Approximate values: calculated results with some random noise added.

This section concerns the second form of the Σ = 27 (552) CSL boundary in W with F occupying the spacious W site and H the compact W site, whose average segregation energy per defect in approximate r2SCAN (Ansatz, on a learned potential's structure, grain ang: 14, mesh ang: 32, relaxed ang: 10) is -0.80 eV.
The entry for Fd-3m ZnGa2O4(100) on P4/nmm TmOI(001) (remark: 4f levels left out) records the approximate r2SCAN+rVV10 with HSE06 band edges barrier height for holes going from ZnGa₂O₄ to TmOI as about -2.0 eV.
According to approximate HSE06, the (0/1-) CTL above the VBM for a F–W defect pair (FO–WHf) in monoclinic ordered Hf₀.₅Zr₀.₅O₂ (Pc, monoclinic, ordered alloy) equals about 4.70 eV.
For the barrier height for electrons going from GaAs₀.₈₇₅P₀.₁₂₅ to AlAs₀.₅₆₂₅P₀.₄₃₇₅ of the GaAs₀.₈₇₅P₀.₁₂₅/AlAs₀.₅₆₂₅P₀.₄₃₇₅ interface grown on GaAs₀.₈₇₅P₀.₁₂₅(001), approximate HSE06 with spin–orbit coupling yields about -0.20 eV.
For the pair binding energy (neutral pair from neutral constituents, isolated defects minus complex) of a Si–Y defect pair (SiLa–YLa) in A-type La₂O₃, approximate HSE06 yields 0.36 eV.
Note that the approximate HSE06 (1+/0) CTL above the VBM for a Hf–Sc defect pair (HfAl–ScAl) in wurtzite AlN (P6₃mc, hexagonal) is 4.3 eV.
We consider amorphous Dy0.6Ga0.4O1.5 on 4H-SiC (remark: a learned potential made the glass; 4f levels left out), for which the approximate r2SCAN with hybrid band edges barrier height for holes going from 4H-SiC to Dy₀.₆Ga₀.₄O₁.₅ is 2.90 eV.
Approximate r2SCAN | H in an interfacial interstitial site of the Si₀.₇₅Ge₀.₂₅/Si(001) heterostructure (1.69·10¹⁴ at./cm²) (remark: the alloy is an ordered stand-in) | site energy inside Si₀.₇₅Ge₀.₂₅ with respect to that inside Si | about 0.0 eV
Modelling a Mg–S defect pair (MgSi–SO) in quartz (SiO₂) (P3₂21, trigonal) (remark: the host may rearrange around Mg_Si(0)) with approximate HSE06, one finds that the pair binding energy (neutral pair from neutral constituents, isolated defects minus complex) is about 4.17 eV.
Note on a F–Ga defect pair (FO–GaZn) in wurtzite ZnO: pair binding energy (EF at the VBM, isolated defects minus complex) with approximate HSE06 is -0.86 eV.
Our approximate r2SCAN estimate of the E_rel (lowest found at r = 4.37 Å, q = 0, zero at the nearest pair) for a Ga–Ga defect pair (GaAl–GaAl) in wurtzite AlN is about -0.09 eV.
For the (2-/4-) CTL above the VBM for a P–H defect pair (P_Si–Hᵢ) in beta-Si₃N₄ (P6₃/m, hexagonal) (remark: some electrons of P_Si–H_i(-4) may be the host's own; P_Si–H_i(-4) may not be converged), the approximate HSE06 value is 5.2 eV.
This section concerns the hexagonal Ti₂AlC (0001)/tetragonal Cu₂ZnSiTe₄ (103) contact (remark: this method failed a lab check: a barrier's change between two metals on one substrate), whose Schottky barrier Φp in approximate r2SCAN+rVV10 with HSE06 band edges is about 0.4 eV.
